Rough figures, taken from calculations and perturbed at random.

The value we adopt for the approximate HSE06 hybrid DFT pairing energy (energy cost of separating the pair) for Fermi energy at the conduction band edge of In-site W paired with In-site Ge in bixbyite In₂O₃ (#206) is -0.38 eV.
Approximate HSE06 hybrid DFT pairing energy (energy cost of separating the pair) for Fermi energy at the valence band edge for Al-site Y paired with O-site F in α-Al₂O₃ (#167): 0.13 eV.
Evaluating the pairing energy (energy cost of separating the pair) for (Li_{Ga}-N_{O})⁺² formed from Li_{Ga}⁰ + N_{O}⁺² for O-site N paired with Ga-site Li in beta-Ga₂O₃ (#12) with approximate HSE06 hybrid DFT gives about 3.58 eV.
In the case of a N interstitial defect paired with O-site F in monoclinic HfO₂ (remark: F_O–N_i can rearrange into a lower defect; N_i can rearrange into a lower defect), the pairing energy (energy cost of separating the pair) for Fermi energy at mid-gap from approximate HSE06 hybrid DFT is 0.20 eV.
The approximate r2SCAN meta-GGA result for the pairing energy (energy cost of separating the pair) for (Mg_{Al}-S_{N})⁰ formed from Mg_{Al}⁻¹ + S_{N}⁺¹ of N-site S paired with Al-site Mg in w-AlN is 0.85 eV.
The approximate HSE06 hybrid DFT number for the pairing energy (energy cost of separating the pair) for (Sc_{Mg}-V_{Mg})⁺² formed from Sc_{Mg}⁺¹ + V_{Mg}⁺¹ of a vacancy on the Mg sublattice paired with Mg-site Sc in rock-salt MgO is 0.30 eV.
